Surrogate-model predictions

crystal	functional	remark	W_sep [J m-2]
Fddd TiGe2(010) on P6/mmm TaB2(10-11)	ML-predicted r2SCAN+rVV10	-	2.26
hexagonal GaN (11-20)/tetragonal CuBSe2 (101) junction	ML-predicted r2SCAN+rVV10	-	0.99
cubic YZn (111)/tetragonal Ni3P (110) junction	ML-predicted r2SCAN+rVV10	-	2.92
rhombohedral RbLaSe2 (0001)/rhombohedral Bi4Te3 (10-14) junction	ML-predicted r2SCAN+rVV10	-	0.28
P-62m TaN(10-10) on I-42m Cu2ZnSiTe4(103)	ML-predicted r2SCAN+rVV10	this method failed a lab check: work of separation	2.19
Pm-3m VTc(110) on Pm-3m YPd3(110)	ML-predicted r2SCAN+rVV10	-	4.37
D0a Cu3Al (021)/monoclinic Nb6C5 (110) junction	ML-predicted r2SCAN+rVV10	-	3.14
P63/mmc GaS(0001) on Fd-3m MgRh2O4(111)	ML-predicted r2SCAN+rVV10	-	0.88
tetragonal Pd4Se (001)/fluorite-type DyH2 (110) junction	ML-predicted r2SCAN+rVV10	-	3.08
face-centered cubic Pd (111)/hexagonal Co (0001) junction	ML-predicted r2SCAN+rVV10	-	3.84
cubic V3Sn (110)/cubic Ni3Ge (110) junction	ML-predicted r2SCAN+rVV10	-	5.55
cubic Nb3Ge (111)/trigonal Ta2C (01-11) junction	ML-predicted r2SCAN+rVV10	-	3.77
TaN (10-10) (P-62m)/tetragonal CoSn2 (101) junction	ML-predicted r2SCAN+rVV10	-	2.56
orthorhombic Y4C5 (100)/Cu3Au-type VIr3 (100) junction	ML-predicted r2SCAN+rVV10	-	2.88
orthorhombic CaAg (001)/cubic antiperovskite Ca3PN (110) junction	ML-predicted r2SCAN+rVV10	this method failed a lab check: work of separation	1.02
tetragonal YSi2 (001)/orthorhombic CoB (110) junction	ML-predicted r2SCAN+rVV10	-	3.64